Estimates for ideal, clean interfaces

Ni5Ge3 (100) deposited on Na2S (110)
functional: ML-r2SCAN+rVV10
remark: this method failed a lab check: work of separation
separation work: 1.2 J m⁻²

VRh3 (111) deposited on TiAl3 (101)
functional: ML-r2SCAN+rVV10
separation work: 4.4 J m⁻²

P42/mnm RuO2(100) on Cmcm TaB(001)
functional: ML-r2SCAN+rVV10
separation work: 4.1 J m⁻²

Cu (110) deposited on SiTe2 (01-11)
functional: ML-r2SCAN+rVV10
separation work: 1.9 J m⁻²

NbTe4 (110) deposited on ZnF2 (100)
functional: ML-r2SCAN+rVV10
remark: this method failed a lab check: work of separation
separation work: 0.3 J m⁻²

Im-3m Li(100) on P213 RuSi(110)
functional: ML-r2SCAN+rVV10
remark: this method failed a lab check: work of separation
separation work: 2.6 J m⁻²

P4/mmm CoPt(100) on Pm-3m ErMg(111)
functional: ML-r2SCAN+rVV10
separation work: 4.3 J m⁻²

LaH2 (111) deposited on NbAs2 (20-1)
functional: ML-r2SCAN+rVV10
separation work: 2.2 J m⁻²

Cmcm Zr3AlN(001) on F-43m AlP(111)B
functional: ML-r2SCAN+rVV10
remark: this method failed a lab check: work of separation
separation work: 2.4 J m⁻²

C2/m Hf2Te(001) on P-6m2 MoC(11-20)
functional: ML-r2SCAN+rVV10
separation work: 2.3 J m⁻²

P4/mmm Sr2Nb5O9(001) on P63/mmc BaAgP(10-10)
functional: ML-r2SCAN+rVV10
remark: this method failed a lab check: work of separation
separation work: 0.7 J m⁻²

Fm-3m Pt(111) on Pm-3m TmIn3(111)
functional: ML-r2SCAN+rVV10
separation work: 3.7 J m⁻²

Fe3Al (100) deposited on PdP2O6 (010)
functional: ML-r2SCAN+rVV10
remark: this method failed a lab check: work of separation
separation work: 1.3 J m⁻²

W (110) on a LaGaO3 (100) (orthorhombic perovskite type) substrate
functional: ML-r2SCAN+rVV10
remark: this method failed a lab check: a work of adhesion's change between two substrates
ideal work of separation (W_sep): 2.4 J m⁻²

Nb (111) deposited on Li (110)
functional: ML-r2SCAN+rVV10
separation work: 2 J m⁻²

CaSc2O4 (001) deposited on NaScO2 (10-14)
functional: ML-r2SCAN+rVV10
separation work: 1.3 J m⁻²

I4/mmm In(001) on P63/mmc Ti(0001)
functional: ML-r2SCAN+rVV10
separation work: 2.7 J m⁻²

P63/mcm Ta5N6(0001) on R-3 NiTiO3(0001)
functional: ML-r2SCAN+rVV10
remark: this method failed a lab check: work of separation
separation work: 4.5 J m⁻²

P63/mmc Hf(10-11) on P4/mbm Ta3B2(100)
functional: ML-r2SCAN+rVV10
separation work: 4.6 J m⁻²

SrHg (100) deposited on TiB2 (10-11)
functional: ML-r2SCAN+rVV10
separation work: 1.9 J m⁻²

SiSe2 (100) deposited on K2SiF6 (111)
functional: ML-r2SCAN+rVV10
separation work: 0.1 J m⁻²

RuIn3 (001) deposited on Zn3Mo2O9 (101)
functional: ML-r2SCAN+rVV10
separation work: 1 J m⁻²

PaIr3 (100) deposited on Mo2B (101)
functional: ML-r2SCAN+rVV10
separation work: 5.3 J m⁻²

Cmcm Zr3AlN(001) on I4/mcm Ba3SiO5(110)
functional: ML-r2SCAN+rVV10
remark: this method failed a lab check: work of separation
separation work: 1.9 J m⁻²

ScAl3 (100) deposited on Te2SO7 (010)
functional: ML-r2SCAN+rVV10
remark: this method failed a lab check: work of separation
separation work: 0.9 J m⁻²

R-3m Bi3Se4(0001) on R-3m RbNdS2(0001)
functional: ML-r2SCAN+rVV10
remark: this method failed a lab check: work of separation
separation work: 0.2 J m⁻²

Hf5Ge3 (10-11) deposited on Y2BiO2 (103)
functional: ML-r2SCAN+rVV10
separation work: 2 J m⁻²

ZrC (100) deposited on Se (10-10)
functional: ML-r2SCAN+rVV10
remark: this method failed a lab check: work of separation
separation work: 1.1 J m⁻²

CaAg (010) deposited on RuB2 (001)
functional: ML-r2SCAN+rVV10
separation work: 2.9 J m⁻²

P-3m1 Mg3Sb2(0001) on P63mc BeO(0001)A
functional: ML-r2SCAN+rVV10
separation work: 1.5 J m⁻²

ZrSi2 (010) deposited on Ba3As2O8 (01-12)
functional: ML-r2SCAN+rVV10
remark: this method failed a lab check: work of separation
separation work: 1.1 J m⁻²

R-3c LaCuO3(01-12) on I4/mmm Pt2Si(100)
functional: ML-r2SCAN+rVV10
separation work: 3 J m⁻²